# Surrogate-model predictions for materials that may not exist (not simulated directly)

With ML-r2SCAN+rVV10, we obtain for Os(0001)/rock salt-structured NbC(110) (remark: this method failed a lab check) an ideal work of separation (W_sep) of 5.1 J/m².